Crystal, Symmetry, Method, min. plasma freq. [eV]
Co6ZnTi5, Cmmm, ML-r2SCAN, 2.74
Zr2In3, Fdd2, ML-r2SCAN, 2.55
La2Y2Mg10Fe3Co3, Ibam, ML-r2SCAN, 1.68
Hf3ScNp2As6, C2/m, ML-r2SCAN, 2.77
Ba8Pd2PtZn, Amm2, ML-r2SCAN, 1.38
ScCr2Si3, I4/mmm, ML-r2SCAN, 1.62
Ti2Fe2AgSbAl2, P-4m2, ML-r2SCAN, 1.92
Mg15Ti, P-6m2, ML-r2SCAN, 3.14